Neural-network predictions for materials that may not exist:

- triclinic Mg₂Pd₃Au in P1, triclinic, interchange of one Mg atom and one Pd atom, charge: 0: ML-r2SCAN energy to exchange two nearby atoms 0.7 eV
- crystalline SrNb in contact with amorphous Al₂O₃: ML-r2SCAN (remark: a learned potential made the glass) unrelaxed work of separation 2.9 J/m²
- trigonal W₃MoTe₄Se₄ in P3m1, trigonal, Se_Mo: ML-HSE06 (remark: further charges may be stable) transition level above valence band (0/-1) 0.7 eV
- monoclinic Ba₅Sc₃GeO₁₀ in P2₁/m, monoclinic: ML-r2SCAN (remark: without LO-TO splitting) highest zone-center phonon 713 cm-1
- double perovskite Sr₂FeSbO₆ in P2₁/c, monoclinic, Sr diffusion via vacancies, ion charge: 2, path: the easiest: ML-HSE06 on a learned potential's paths migration barrier 3.1 eV
- tetragonal TiCoZn in P4mm, tetragonal: ML-r2SCAN plasma frequency 3.3 eV
- tetragonal CuGaS₂(110) deposited on α-ThSiO₄(100): ML-r²SCAN+rVV10 with HSE06 band edges valence offset (film less substrate) 3.2 eV
- CuZn(110)/single-layer PdS₂ junction: ML-r²SCAN+rVV10 unrelaxed work of separation 1.0 J/m²